Estimated by a model fitted to DFT

At the surrogate HSE06 level, a complex of substitutional Cd on the Hf sublattice and a C interstitial in baddeleyite-type HfO2 shows a complex binding energy, Cd_Hf(0) + C_i(+4) → Cd_Hf–C_i(+4) of 0.82 eV.
According to ML-HSE06, the Ta_Sn-Ta_Sn pair in rutile SnO2 has a E_B (neutral) of -0.21 eV.